Provenance: each value below was estimated by a machine-learned model emulating the named method, and none was calculated or measured. Some random noise has been added.

The ML-r2SCAN meta-GGA prediction for the best-site segregation energy of the Cu_i defect in the interfacial region of Al (fcc)/SiGe(001) (remark: an idealized interface) is about -1.8 eV.
In the case of the Zn interstitial at the buried interface of Zr3In (relaxed from COD 1539279)-covered Si(001) (remark: an idealized interface), the bulk-to-interface transfer energy (dopant energy at the best interface site minus that in the semiconductor) from ML-r2SCAN meta-GGA is -2.4 eV.
For a substitutional Sn atom at the boundary between Ge(111) and a film of MoSi2 (remark: an idealized interface), the interfacial segregation energy (energy at the preferred interface site, taking the semiconductor interior as zero) expected from ML-r2SCAN meta-GGA is -0.5 eV.
The short answer is that the ML-r2SCAN meta-GGA bulk-to-interface segregation energy for As on a host lattice site at the plane of contact between Bi and Ge(111) (remark: an idealized interface) is -1.0 eV.
The ML-r2SCAN meta-GGA data give the bulk-to-interface transfer energy (dopant energy at the best interface site minus that in the semiconductor) for an interstitial Pt atom at the interface of La (fcc) on Si(110) (remark: an idealized interface) as -3.4 eV.
At the ML-r2SCAN meta-GGA level, the minimum segregation energy (interface minus semiconductor interior, at the most favourable site) for As substituting for Ge in the interfacial region of W2B (relaxed from COD 1511333)/Ge(110) (remark: an idealized interface) is about -1.3 eV.
As for the Na interstitial at the boundary between Si(001) and a film of a-AlO1.29N0.14 (remark: an idealized interface; a learned potential made the glass), the best-site segregation energy (interface minus semiconductor interior) with ML-r2SCAN meta-GGA comes out at -2.7 eV.
With ML-r2SCAN meta-GGA, the interfacial segregation energy (energy at the preferred interface site, taking the semiconductor interior as zero) for a substitutional Ga atom at the buried interface of HfSi-covered SiGe(001) (remark: an idealized interface) is -0.5 eV.
With ML-r2SCAN meta-GGA, the minimum segregation energy (interface minus semiconductor interior, at the most favourable site) for one Zn atom in an interstitial position at the SiGe(001) face beneath a layer of Pt3Si (cementite type) (remark: an idealized interface) is -2.48 eV.
[ML-r2SCAN meta-GGA] The segregation energy (negative when the best interface site is more stable than a site inside the semiconductor) for one Cl atom in an interstitial position at the plane of contact between HfMo2 and Si(001) (remark: an idealized interface) is -4.2 eV.
The entry for an interstitial S atom at the YRh2/Si(001) interface (remark: an idealized interface) records the ML-r2SCAN meta-GGA interfacial segregation energy (energy at the preferred interface site, taking the semiconductor interior as zero) as -1.4 eV.
For an extra F atom between lattice sites at the interface between AuGa and Ge(110) (remark: an idealized interface), the bulk-to-interface transfer energy (dopant energy at the best interface site minus that in the semiconductor) expected from ML-r2SCAN meta-GGA is -1.2 eV.
For a system consisting of the Y5Ge3/Si(111) interface with a single N interstitial (remark: an idealized interface), the ML-r2SCAN meta-GGA segregation energy (best interface site versus semiconductor bulk, negative values favour pile-up) is about -3.1 eV.
Here the interface segregation energy (referenced to the dopant inside the semiconductor, negative if the best interface site attracts it) for an interface between RhGe and SiGe(110) containing one Cr atom in an interstitial position (remark: an idealized interface) is given by ML-r2SCAN meta-GGA as about -2.16 eV.
With ML-r2SCAN meta-GGA, the bulk-to-interface segregation energy for an interface between YGe (CrB type) and Si(001) containing a single Hf interstitial (remark: an idealized interface) is -2.33 eV.
Evaluating the segregation energy (energy change on moving the dopant from inside the semiconductor to its most stable interface site) for the ScPt3/Si(001) heterointerface hosting a single P atom replacing Si (remark: an idealized interface) with ML-r2SCAN meta-GGA gives -0.83 eV.
The ML-r2SCAN meta-GGA minimum segregation energy (interface minus semiconductor interior, at the most favourable site) for As on the Si sublattice sitting between the a-HfTiO4 film and the Si(001) surface (remark: an idealized interface; a learned potential made the glass) is about -0.91 eV.
For Se on the Si sublattice placed at the VN-on-Si(001) interface (remark: an idealized interface), the best-site segregation energy at the ML-r2SCAN meta-GGA level of theory is about -2.8 eV.
